Calculated results with some random noise added

Compound; Symmetry; Case; Theory; Remark; 3D migration barrier [eV]
ZnTe; F-43m; Li migration by the vacancy mechanism, zinc-blende, on Zn's site, paired with a vacancy of Zn, charge -3; approximate r²SCAN; The guest and the vacancy have formal charges of one sign, so they may repel, and be kept together only by the definition; 0.69